Neural-network predictions for known or invented materials (not simulated directly)

Calculations on neutral v_{Te} in Ge4TeY5 (Pmmn) (Te-rich regime) with ML-r2SCAN+rVV10 yield a formation enthalpy of 4.00 eV. With ML-r²SCAN, we obtain for neutral v_{Zr} in GdPtZr (P4/nmm) (Zr-rich regime) a formation enthalpy of 2.59 eV. Calculations on neutral v_{S} in palladium sulfide (P4_2/m) (S-rich regime) with ML-r²SCAN yield a formation enthalpy of 2.93 eV. With ML-r²SCAN, we obtain for neutral v_{Sn} in Se2Sn2Ta (P6_3/mmc) (Sn-rich regime) a formation enthalpy of 0.67 eV. With ML-r²SCAN, we obtain for neutral v_{O} in IrO6PtSr2 (P2_1/c) (O-rich regime) a formation enthalpy of 2.91 eV. With ML-r²SCAN, we obtain for neutral v_{C} in CCu2Se3 (P2) (C-rich regime) a formation enthalpy of 0.44 eV. With ML-r²SCAN, we obtain for neutral v_{S} in sodium thioarsenate (P-43n) (S-rich regime) a formation enthalpy of 0.90 eV. Calculations on neutral v_{Ni} in GeNi6Ti24Zn3 (Fm-3m) (Ni-rich regime) with ML-r²SCAN yield a formation enthalpy of 2.39 eV. With ML-r²SCAN, we obtain for neutral v_{Hg} in HgMn2 (Pbcn) (Hg-rich regime) a formation enthalpy of 1.19 eV. Calculations on neutral v_{O} in potassium pyruvate (P2_1/c) (O-rich regime) with ML-r²SCAN yield a formation enthalpy of 2.86 eV. With ML-r²SCAN, we obtain for neutral v_{Se} in Cu2Np3Se7 (P6_3) (Se-rich regime) a formation enthalpy of 2.38 eV. With ML-r²SCAN, we obtain for neutral v_{O} in O32PtSn15 (P1) (O-rich regime) a formation enthalpy of 3.23 eV.